ML-r2SCAN+U predicts that the (100) surface of cubic Rb₂CdNiF₆ (space group No. 225) has an estimated Eg(surface) of 3.95 eV.
ML-r2SCAN+rVV10 predicts that the (022̄1) surface of rhombohedral CdZnS₂ (space group No. 160) has an estimated Eg(surface) of 1.68 eV.
ML-DFT-r2SCAN gives the (100) surface of cubic CaZn₃S₄ (space group No. 215) an estimated Eg(surface) of 2.57 eV.
ML-DFT-r2SCAN predicts that the (010) surface of monoclinic calcium metaborate (space group No. 9) has an estimated Eg(surface) of 5.31 eV.
ML-r2SCAN+rVV10 predicts that the (011) surface of SrAl2Ge3Se11 (space group Cccm) has an estimated Eg(surface) of 1.08 eV.
ML-DFT-r2SCAN gives the (010) surface of monoclinic Be₂InNbO₆ (space group No. 14) an estimated Eg(surface) of 3.28 eV.
ML-DFT-r2SCAN gives the (010) surface of orthorhombic MgCaO₂ (space group No. 26) an estimated Eg(surface) of 3.24 eV.
ML-DFT-r2SCAN gives the (100) surface of orthorhombic cerium(III) oxyfluoride (space group No. 62) an estimated Eg(surface) of 1.11 eV.
ML-DFT-r2SCAN gives the (001) surface of orthorhombic holmium aluminate (space group No. 62) (remark: 4f levels left out) an estimated Eg(surface) of 4.17 eV.
ML-DFT-r2SCAN predicts that the (101) surface of tetragonal LiSiBS₄ (space group No. 82) has an estimated Eg(surface) of 2.51 eV.
ML-r2SCAN+rVV10 predicts that the (201̄) surface of monoclinic antimony(III) oxide (space group No. 12) has an estimated Eg(surface) of 2.83 eV.
ML-r2SCAN+rVV10 predicts that the (001) surface of monoclinic Ag₃HoCl₆ (space group No. 14) (remark: 4f levels left out) has an estimated Eg(surface) of 3.03 eV.